Values estimated by a neural network.

* CaYCuO3 (P2_1/m, No. 11): ML-DFT-r2SCAN static dielectric constant ε0 12
* Ba0.5Pb0.5Zr0.5Hf0.5O3/Pb0.5Sr0.5ZrO3 heterostructure, pseudomorphic on LaAlO3(001): an ML model of a dielectric-dependent hybrid + SOC (remark: this method failed a lab check) Ec(Sr0.5Pb0.5ZrO3) - Ec(Ba0.5Pb0.5Zr0.5Hf0.5O3) 0.5 eV
* yttrium scandate/Na0.5K0.5TaO3 heterostructure, pseudomorphic on K0.5Na0.5TaO3(001): an ML model of a dielectric-dependent hybrid + SOC (remark: this method failed a lab check) Ec(K0.5Na0.5TaO3) - Ec(YScO3) -2.8 eV
* LaMgPd2Zn2 (P-3m1): ML-DFT-r2SCAN ħω_p 4.9 eV
* VTi2 (P-3m1): ML-DFT-r2SCAN modulus of elasticity in shear 43 GPa
* Si2BiP3 (R32, No. 155): ML-HSE06 with spin-orbit coupling where it matters, averaged at 300 K, over all directions average effective mass of holes with the HSE06 hybrid functional 0.4 m_e
* Rb2CaH4(001) on top of vanadium pentoxide (001): ML-r2SCAN+rVV10 with HSE06 band edges Ev(Rb2CaH4) - Ev(V2O5) 1.9 eV
* indium arsenide/In0.625Al0.375As0.8125P0.1875 heterostructure, pseudomorphic on In0.5Al0.5P(001): ML-HSE06 + SOC (remark: this method failed a lab check) Ev(InAs) - Ev(In0.625Al0.375As0.8125P0.1875) 0.4 eV
* CrPd6In (P4/mmm, No. 123), (001)-oriented surface: ML-DFT-r2SCAN r²SCAN ΔE_ads(F) -0.2 eV
* Cs2Hg2S3 (Amm2, No. 38), cesium vacancy hopping, ion charge: 2, path: the easiest: ML-HSE06 on a learned potential's paths migration energy 0.4 eV
* Na2S3 (C2/c, No. 15): ML-DFT-r2SCAN static dielectric constant ε0 8
* melt-quenched amorphous Ti19Si24Te57: ML-r2SCAN+rVV10 (remark: a learned potential made the glass) elastic modulus 26 GPa
* AlIn7S12 (I-4, No. 82): ML-r2SCAN+rVV10 CBM effective mass 0.23 m_e
* Rb2NdReO6 (C2/m, No. 12), (010)-oriented surface: ML-RPBE E_ads of NH (RPBE) 1.3 eV
* α-Cr, Sr in dilute solid solution: ML-DFT-r2SCAN enthalpy of solution from the pure element 5.5 eV
* Sr3BiSn3 (C2/m, No. 12): ML-DFT-PBEsol modulus of elasticity in shear 19 GPa
* Ga(010) on B-ended ScB2(0001) (aluminium diboride structure): ML-r2SCAN+rVV10 (remark: this method failed a lab check) ideal work of separation 3.2 J m⁻²
* potassium chloride (100) on top of cubic carbon(100): ML-r2SCAN+rVV10 with HSE06 band edges Ev(KCl) - Ev(C) -0.7 eV
* chalcopyrite MgSnSb2, (001)-oriented surface, from the bulk band edges: ML-DFT-HSE06 VBM depth below vacuum 5.1 eV
* Sc2Se3 (Fddd, No. 70), interstitial scandium diffusion, ion charge: 3, path: the easiest: ML-r2SCAN+rVV10 on a learned potential's paths migration energy 2.1 eV
* F-43m ZnTe(100) on Pna21 BiInO3(110): ML-r2SCAN+rVV10 (remark: this method failed a lab check) ideal work of separation 0.8 J m⁻²
* LiHg2InS4 (I-42m, No. 121): ML-r2SCAN+rVV10 estimated band gap 1.1 eV
* Sr3Ca3Ga4Rh5 (P-6m2, No. 187): ML-DFT-r2SCAN formation energy from the elements -0.6 eV per atom
* Sc3NbN4 (Pm-3m, No. 221), (100)-oriented surface: ML-DFT-r2SCAN surface energy 1.4 J m⁻²
* melt-quenched amorphous Si0.75Y0.25O1.099N0.517: ML-DFT-HSE06 (remark: a learned potential made the glass) estimated band gap including tail states 4.6 eV
* C8H7NO6 (P2_1/m, No. 11): ML-r2SCAN+rVV10 hole eff. mass 7 m_e
* iridium(111) bonded to vanadium disilicide (0001) (C40 structure): ML-r2SCAN+rVV10 (remark: this method failed a lab check) ideal work of separation 5.2 J m⁻²
* melt-quenched amorphous (HfO2)0.62(ZnO)0.38: ML-r2SCAN+rVV10 (remark: a learned potential made the glass) energy of formation from the elements -3.1 eV per atom
* Fm-3m Co2FeAl(111) on P42/mnm Ti2N(110): ML-r2SCAN+rVV10 (remark: this method failed a lab check) ideal work of separation 5.1 J m⁻²
* Nb2AlC on top of gallium phosphide (100): ML-r2SCAN with HSE06 band edges (remark: this method failed a lab check) Schottky barrier to the conduction band 1.0 eV
* TiO2 (P2_1/c, No. 14), vanadium incorporated on the titanium sublattice, in the growth that favours it most: ML-r2SCAN with HSE06 band edges (remark: further charges may be stable) midgap formation energy 0.4 eV
* LaBi3Se6 (P21/m): ML-DFT-r2SCAN estimated band gap 1.3 eV